Surrogate-model predictions

D0a Cu3Al(021)/cubic NaBr(100) by estimated r²SCAN+rVV10 (remark: this method failed a lab check: work of separation) → work of separation 0.52 J/m^2
Os(0001)/Sc-ended ScB2(11−21) interface by estimated r²SCAN+rVV10 (remark: this method has passed no lab check, and failed one on pairs that react) → work of separation 3.08 J/m^2